Learned estimates of DFT results for materials that may not exist (not calculations)

ML-DFT (r2SCAN) run on Al10Fe4Ga12Sr5 (space group P3) finished: bulk modulus = 64 GPa
ML-DFT (r2SCAN) run on Hf3ZrSn2N2 (space group P-31m), (2-1-12) surface finished: work function = 3.65 eV
ML-r2SCAN with HSE06 band edges run on PtSn/N-terminated diamond(001) interface (remark: this method failed a lab check) finished: electron barrier = 3.32 eV
ML-r2SCAN+rVV10 run on In2TeZn (space group R-3m) finished: predicted band gap = 0.00 eV
ML-DFT (r2SCAN) run on Mg2CrTi3S8 (space group P21/m), neutral S vacancy, S-rich finished: formation energy = 3.41 eV
ML-r2SCAN with HSE06 band edges run on half-Heusler PtSbTb, Ge replacing Sb, growth conditions most conducive to defect formation (remark: further charges may be stable) finished: formation energy with Fermi level in mid gap = 0.08 eV
ML-DFT (r2SCAN) run on (0001)-oriented BaGeSn surface (space group P-3m1) finished: work function = 1.71 eV
ML-r2SCAN+rVV10 run on amorphous As58Ag9Se33 (remark: a learned potential made the glass) finished: formation energy = 0.06 eV/atom
ML-DFT (r2SCAN) run on W with Pd in solid solution (500 K) finished: free energy of segregation to grain boundaries = -1.52 eV
ML-r2SCAN+U+rVV10 run on Co3F16O8Ru2Se2 (space group I4/mmm) finished: formation energy = -1.65 eV/atom
ML-DFT (r2SCAN) run on amorphous SiO2/HfO2 stack with an oxide layer whose cations are 50% molybdenum and 50% phosphorus (remark: a learned potential made the glass; this method failed a lab check; the HfO2 is largely crystalline) finished: threshold shift = -0.358 V
ML-r2SCAN with hybrid band edges run on amorphous Hf0.8Ge0.2O2 on Si3Ge (remark: a learned potential made the glass; this method failed a lab check) finished: electron barrier = 1.73 eV
ML-r2SCAN with HSE06's shift run on non-crystalline Hf-Ti-Lu-O (cation ratio Hf:Ti:Lu = 40:38:22) (remark: a learned potential made the glass; this method failed a lab check) finished: predicted Tauc gap = 4.31 eV
ML-DFT (r2SCAN) run on amorphous La64Si32Ta4 oxynitride with 14% N (remark: a learned potential made the glass) finished: formation energy = -3.16 eV/atom
ML-r2SCAN+rVV10 run on amorphous Zr59W41 oxide (remark: a learned potential made the glass) finished: Young's modulus = 77 GPa
ML-DFT (r2SCAN) run on ordered ZnSiAs1.5P0.5 (space group C2), at 300 kelvin finished: isotopically pure lattice thermal conductivity = 21.6 W/(m K)
an ML model of a dielectric-dependent hybrid + spin-orbit coupling run on PbTiO3/LaAlO3 on LSAT(001) (remark: this method failed a lab check) finished: hole barrier from the first layer into the second = 1.29 eV
ML-DFT (r2SCAN) run on CsSc(SeO4)2 (space group C2/m) finished: static dielectric constant = 7.9
ML-r2SCAN with HSE06 band edges run on Ca2WMoO8 (space group I-4), Sn on Ca's site, in the growth that favours it most (remark: further charges may be stable) finished: formation energy with Fermi level in mid gap = 0.50 eV
ML-r2SCAN+U run on CaGe3HMn3O11 (space group P2_13) (remark: without LO-TO splitting) finished: highest zone-center phonon frequency = 1743 cm-1
ML-HSE06 on a learned potential's paths run on O15Sr5Ta4 (space group P-3m1), migration of the Sr vacancy, ion charge: 2, path: the easiest finished: migration barrier = 0.70 eV
ML-HSE06 + spin-orbit coupling run on junction between GaAsSb (Sb fraction 0.625) and GaAsSb (Sb fraction 0.125) on InP(001) (remark: this method failed a lab check) finished: hole barrier from the first layer into the second = 0.25 eV
ML-r2SCAN with HSE06 band edges run on WN/Ge(001) interface (remark: this method failed a lab check) finished: electron barrier = 0.48 eV
ML-DFT (r2SCAN) run on (10-12)-oriented B2Ni7Tm3 surface (space group P6_3/mmc) finished: work function = 3.63 eV
ML-r2SCAN on a learned potential's paths run on O3PbSi (space group P4mm), migration of the O vacancy, ion charge: -2, path: the easiest finished: migration barrier = 0.69 eV
ML-DFT (r2SCAN) run on MnO4W (space group I4_1/a) finished: electronic permittivity by r2SCAN = 4.78
ML-r2SCAN+U run on (10-1)-oriented CaF4Mn surface (space group C2/c), from the bulk band edges finished: ionization energy = 5.98 eV
ML-r2SCAN+rVV10 run on β-YF3-type YF3(111)/Ag(001) interface (remark: this method failed a lab check) finished: work of separation = 0.49 J/m²
ML-r2SCAN with HSE06's shift run on amorphous Si78Ti22 oxide (remark: a learned potential made the glass; this method failed a lab check) finished: predicted Tauc gap = 4.97 eV
ML-r2SCAN with HSE06 band edges run on SSeW (space group R3m), interstitial Se (remark: further charges may be stable) finished: transition level above valence band (+1/0) = 0.05 eV
ML-r2SCAN with hybrid band edges run on amorphous La0.5Ti0.5O1.5N0.17 on monolayer MoS2 (remark: a learned potential made the glass; this method failed a lab check) finished: electron barrier = 2.53 eV
ML-HSE06 + spin-orbit coupling run on junction between In0.5625Al0.0625Ga0.375As and AlGaAs (Al fraction 0.875) on AlAs(001) (remark: this method failed a lab check) finished: electron barrier from the first layer into the second = 0.57 eV